Estimated by a model fitted to DFT

We ran ML-r2SCAN+rVV10 on a film of PdAs₂(100) on Ba₂Nb₅O₉(001) and found that its interface separation energy is 1.44 J/m2.
We ran ML-r2SCAN+rVV10 on a film of CoGe(110) on Ni(110) and found that its interface separation energy is 3.84 J/m2.
When P42/mnm MgF2(100) on P-43m Cu3TaS4(110) is calculated with ML-r2SCAN+rVV10, the interface separation energy is 0.43 J/m2.
When a film of Ni₃Se₂(101̄1) on LiO(101̄0) is calculated with ML-r2SCAN+rVV10 (remark: this method failed a lab check: work of separation), the interface separation energy is 0.32 J/m2.
When a film of CoSi(100) on AlSb(100) is calculated with ML-r2SCAN+rVV10 (remark: this method failed a lab check: work of separation), the interface separation energy is 1.96 J/m2.
We ran ML-r2SCAN+rVV10 on P-3m1 Ti2O(01-11) on P63mc AlN(10-10) (remark: this method failed a lab check: work of separation) and found that its interface separation energy is 2.5 J/m2.
When R-3m PtCoO2(0001) on Fd-3m MgCu2(110) is calculated with ML-r2SCAN+rVV10, the interface separation energy is 4.76 J/m2.
We ran ML-r2SCAN+rVV10 on a film of trigonal La₂O₃(011̄1) on Ho₂O₃(110) and found that its interface separation energy is 1.55 J/m2.
When a film of WSi₂(110) on NaLuS₂(101̄4) is calculated with ML-r2SCAN+rVV10 (remark: this method failed a lab check: work of separation), the interface separation energy is 1.11 J/m2.
When Im-3m W(110) on R-3m KTbS2(0001) is calculated with ML-r2SCAN+rVV10 (remark: this method failed a lab check: work of separation), the interface separation energy is 0.36 J/m2.
When a film of LiPd(101̄0) on ScPt₃(100) is calculated with ML-r2SCAN+rVV10, the interface separation energy is 3.42 J/m2.
When a film of MgPd(111) on K₃OI(100) is calculated with ML-r2SCAN+rVV10 (remark: this method failed a lab check: work of separation), the interface separation energy is 1.27 J/m2.
When a film of Sc₅Si₃(101̄0) on CdTe(110) is calculated with ML-r2SCAN+rVV10 (remark: this method failed a lab check: work of separation), the interface separation energy is 1.53 J/m2.
We ran ML-r2SCAN+rVV10 on a film of cubic PbTiO₃(110) on perovskite CaSnO₃(010) and found that its interface separation energy is 1.69 J/m2.
When C2/c ZnSiO3(110) on F-43m AlAs(110) is calculated with ML-r2SCAN+rVV10, the interface separation energy is 1.12 J/m2.
When a film of Co₂Si(001) on BaPbO₃(121) is calculated with ML-r2SCAN+rVV10 (remark: this method failed a lab check: work of separation), the interface separation energy is 3.5 J/m2.
When a film of TaP(001) on Hf₅Si₃(0001) is calculated with ML-r2SCAN+rVV10, the interface separation energy is 4.28 J/m2.
We ran ML-r2SCAN+rVV10 on I4/mcm TiSb2(101) on Fd-3m Si(111) (remark: this method failed a lab check: work of separation) and found that its interface separation energy is 1.98 J/m2.
We ran ML-r2SCAN+rVV10 on a film of Zn(0001) on CdAs₂O₆(101̄1) (remark: this method failed a lab check: work of separation) and found that its interface separation energy is 1.03 J/m2.
When a film of Zr₅Ge₃(101̄0) on ZrGe₂(021) is calculated with ML-r2SCAN+rVV10, the interface separation energy is 2.92 J/m2.
We ran ML-r2SCAN+rVV10 on a film of Lu₂Si₂O₇(010) on AgGaSe₂(110) and found that its interface separation energy is 0.93 J/m2.
We ran ML-r2SCAN+rVV10 on Pm-3m NbO(100) on Cmcm V2B3(010) and found that its interface separation energy is 6.79 J/m2.
When Fm-3m Ag(111) on Pa-3 PdAs2(111) is calculated with ML-r2SCAN+rVV10, the interface separation energy is 1.83 J/m2.
When Fm-3m VH2(111) on P63mc MgTe(10-10) is calculated with ML-r2SCAN+rVV10 (remark: this method failed a lab check: work of separation), the interface separation energy is 0.54 J/m2.